Machine-learning estimates, not calculations

Compound & Theory & Remark & Interface separation energy [J m⁻²] \\
\hline
D019 Ti3Al(0001)/tetragonal AcOCl(001) interface & estimated r2SCAN+rVV10 & this method failed a lab check: work of separation & 0.75 \\